Estimated by a model fitted to DFT

P-6m2 NbN(10-10) on Pm-3m KMgF3(110) by ML-estimated r2SCAN+rVV10 (remark: this method failed a lab check: work of separation) → work of separation per unit area 0.55 J/m²
Al(111) (Fm-3m)/Sc2Si2O7(110) (C2/m) by ML-estimated r2SCAN+rVV10 (remark: this method failed a lab check: work of separation) → work of separation per unit area 0.7 J/m²
Fm-3m NiSi2(111) on Fd-3m Ag2MoO4(111) by ML-estimated r2SCAN+rVV10 (remark: this method failed a lab check: work of separation) → work of separation per unit area 1.45 J/m²
Y(0001)–rutile-type GeO2(100) interface by ML-estimated r2SCAN+rVV10 (remark: this method failed a lab check: a work of adhesion's change between two substrates) → interface separation energy 4.52 J/m²
Fm-3m ThO2(110) on Pm-3m CsHgF3(110) by ML-estimated r2SCAN+rVV10 → work of separation per unit area 1.06 J/m²
GdScO3(100) (Pnma)/Bi2GeO5(100) (Cmc2_1) by ML-estimated r2SCAN+rVV10 → work of separation per unit area 2.1 J/m²
Au(100) (Fm-3m)/CaPtO3(110) (Cmcm) by ML-estimated r2SCAN+rVV10 (remark: this method failed a lab check: work of separation) → work of separation per unit area 1.7 J/m²
R-3m RbTbSe2(10-14) on Pnma Sr2Ge(010) by ML-estimated r2SCAN+rVV10 → work of separation per unit area 0.83 J/m²